| compound | symmetry | case | method | remark | result |
|---|---|---|---|---|---|
| CdSe/HgxZn1−xTe (x = 0.5) interface on a (110) GaSb substrate | - | - | ML-HSE06 + SOC | this method failed a lab check | E_v(first layer) - E_v(second layer) -1.14 eV |
| Ag3 Ni2 Pd3 Te4 | R-3m, No. 166 | - | ML-r²SCAN | - | plasma frequency 3.49 eV |
| TiIr on top of GaN(000-1) | - | - | ML-r²SCAN with HSE06 band edges | this method failed a lab check | electron Schottky barrier 0.70 eV |
| CoSn2 on top of SiGe(110) | - | - | ML-r²SCAN | - | interfacial energy σ 0.69 J/m^2 |
| Pd6PtCu2 | C2/m | - | ML-r²SCAN | - | plasma frequency 4.16 eV |
| (0001)-oriented Lu1 Nb1 O9 Pb1 Ti2 surface | P3, No. 143 | - | ML-RPBE | - | RPBE-calculated hydrogen adsorption energy ΔE_H* 0.61 eV |
| Fe1 Nb1 Si2 | Pbam, No. 55 | - | ML-r²SCAN | - | intrinsic resistivity at 300 K 76 μΩ·cm |
| potassium tetrachloroplumbate(II) (K2PbCl4) | P4/mmm, No. 123 | migration of the chlorine vacancy, ion charge: -1, path: the easiest | ML-r²SCAN+rVV10 on a learned potential's paths | - | E_m 0.40 eV |